* Sr5Ac7La7Zn5O31 (Cm): ML-r2SCAN+U (remark: without LO-TO splitting) ω_max(Γ) 602 1/cm
* PbZrO3–LaScO3 heterointerface, coherently strained to (001)-oriented Ba0.5Pb0.5HfO3: an ML model of a dielectric-dependent hybrid + SOC (remark: this method failed a lab check) conduction band lineup (LaScO3 measured from PbZrO3) 1.84 eV